Surrogate-model predictions

At the surrogate HSE06 hybrid DFT level, a pair made of O-site Ga and Al-site In in α-Al₂O₃ in R-3c, #167 (remark: shallow levels aren't counted) shows a (−/2−) charge transition level above the VBM of 6.12 eV.